formula	symmetry	case	functional	remark	result
BaB2Se4	Cccm	K on Ba's site	ML-HSE	further charges may be stable	acceptor level (0/1−) above Ev 0.18 eV
Sc₂PbC MAX phase	-	(101̄0)-oriented surface	an ML model of the study of adsorption in HSE06 (starting from r²SCAN's structures)	-	HSE06-calculated oxygen adsorption energy ΔE_O -1.41 eV
germanium disulfide (GeS₂)	P2₁/c, No. 14	Al on the Ge site	ML-r²SCAN+rVV10 with HSE06 band edges	further charges may be stable	acceptor level (0/1−) above Ev 0.95 eV
double-layer InTe	-	-	ML-r²SCAN+rVV10	this method failed a lab check	work of separation W_sep 0.229 J m-2
Hf₈Sn₄Ge₁₂Sb₇Te₄P	P4/nmm, No. 129	-	ML-r²SCAN+rVV10	-	estimated bandgap 0.00 eV
double-layer AgAlTi₂Se₆	-	-	ML-r²SCAN+rVV10	this method failed a lab check	work of separation W_sep 0.316 J m-2
Ge₃P₄	P4̄3m, No. 215	Al on the Ge site	ML-r²SCAN with HSE06 band edges	further charges may be stable	acceptor level (0/1−) above Ev 0.04 eV
SrTiC	P21/m	-	ML-r²SCAN	-	plasma energy ħω_p 2.60 eV
Ac2N	R-3m	-	ML-r²SCAN	-	enthalpy of formation -0.84 eV atom⁻¹
Si64C	Cmm2	N on C's site	ML-HSE	further charges may be stable	donor level (1+/0) above Ev 0.92 eV
Sb6CoO8(SO4)2	C2	-	ML-r²SCAN+U	-	effective mass of holes 8.3 m_0
AsPPbO₅	I4₁/a, No. 88	-	ML-r²SCAN	-	estimated bandgap 4.27 eV